Surrogate-model predictions

According to ML-estimated r²SCAN+rVV10, rhombohedral Ba2NF(01-12) with a hexagonal LaZn5(11-21) overlayer (remark: this method failed a lab check: work of separation) has a work of separation of 0.7 J/m².
According to ML-estimated r²SCAN+rVV10, Hf(0001) in contact with YPO4(100) (zircon type) (remark: this method failed a lab check: a work of adhesion's change between two substrates) has a work of separation of 1.5 J/m².
At the ML-estimated r²SCAN+rVV10 level, trigonal SiTe2(0001) with a cubic ScSe(100) overlayer shows a work of separation of 1.3 J/m².
At the ML-estimated r²SCAN+rVV10 level, Im-3m Li(111) on P63/mcm Ti5Si3(0001) shows a work of separation of 1.9 J/m².
At the ML-estimated r²SCAN+rVV10 level, Pnma Cr3C(001) on R-3m NaHF2(01-12) (remark: this method failed a lab check: work of separation) shows a work of separation of 1 J/m².
At the ML-estimated r²SCAN+rVV10 level, zircon-type ZrSiO4(110) with a tetragonal ScPO4(110) overlayer shows a work of separation of 1.4 J/m².
According to ML-estimated r²SCAN+rVV10, cubic Rb2TeCl6(100) with a tetragonal Hf3Te2(001) overlayer (remark: this method failed a lab check: work of separation) has a work of separation of 0.2 J/m².
According to ML-estimated r²SCAN+rVV10, cubic LaN(100) with a monoclinic Hf2Te(001) overlayer (remark: this method failed a lab check: work of separation) has a work of separation of 1.5 J/m².
According to ML-estimated r²SCAN+rVV10, brownmillerite-type Ca2Al2O5(010) with a B2 YAg(110) overlayer (remark: this method failed a lab check: work of separation) has a work of separation of 2.1 J/m².
At the ML-estimated r²SCAN+rVV10 level, CdSb-type ZnAs(100) with a tetragonal Fe2B(001) overlayer (remark: this method failed a lab check: work of separation) shows a work of separation of 2.6 J/m².
According to ML-estimated r²SCAN+rVV10, Pm-3m FeCo(110) on I41/amd YSi2(001) has a work of separation of 3.5 J/m².
According to ML-estimated r²SCAN+rVV10, P6/mmm FeSn(10-10) on P63/mmc WSe2(0001) (remark: this method failed a lab check: work of separation) has a work of separation of 0.4 J/m².